Surrogate-model predictions

compound & symmetry & system & method & result \\
\hline
zinc-blende GaP & - & extra Cu atom between lattice sites next to one Be atom in place of a host Ga atom & ML-estimated HSE06 & binding energy (positive if they attract) (between neutral defects) 2.81 eV \\
α-quartz SiO2 & - & nearest-neighbor pair of a Na interstitial and Ca substituting for Si & surrogate HSE06 & binding energy of the neutral pair 6.92 eV \\
B4 ZnO & - & I at a site normally held by O as a nearest neighbour of Nb at a site normally held by Zn & estimated HSE06 & binding energy of the pair in charge state +2 -0.38 eV \\
4H-SiC & P63mc & Pt_C-Li_i complex & ML-predicted HSE06 & E_B (neutral) 2.23 eV \\
fluorite CeO2 & - & La on Ce's site next to Re on Ce's site & estimated HSE06 & pair binding energy at total charge +3 0.44 eV \\
zinc-blende GaAs & - & vacancy on the As sublattice in the first coordination shell of interstitial Co & surrogate HSE06 & pair binding energy for a Fermi level at the valence band's top 0.22 eV \\
HfO2 & Pca21 & first-neighbour pair formed by substitutional Mo on the Hf site and the Sn_Hf substitutional defect & ML-predicted HSE06 & binding energy (attraction positive) for Mo_Hf(-4) + Sn_Hf(-2) → Mo_Hf–Sn_Hf(-6) -0.75 eV \\
wurtzite GaN & P63mc & phosphorus substituting for nitrogen next to an yttrium atom occupying a gallium site & surrogate HSE06 & binding energy (attraction positive) for P_N(0) + Y_Ga(0) → P_N–Y_Ga(0) -0.44 eV \\
cubic Y2O3 & - & one P atom in place of a host Y atom next to the C-on-Y substitution & surrogate HSE06 & binding energy for C_Y(-1) + P_Y(0) → C_Y–P_Y(-1) 2.48 eV \\
zinc-blende ZnTe & - & single Ta atom replacing Zn with Be on the Zn sublattice as its nearest neighbour & ML-estimated HSE06 & binding energy (positive if they attract) (between neutral defects) 0.11 eV \\
w-aluminium nitride & - & complex of B on the Al site and the vanadium interstitial & ML-DFT-HSE06 & binding energy of the complex (energy released on pairing) for B_Al^0 + vanadium_i^- → (B_Al-vanadium_i)^- 1.5 eV \\
β-Ga2O3 & - & Mo_Ga-Zr_Ga pair & surrogate HSE06 & pair binding energy at total charge +3 -0.67 eV \\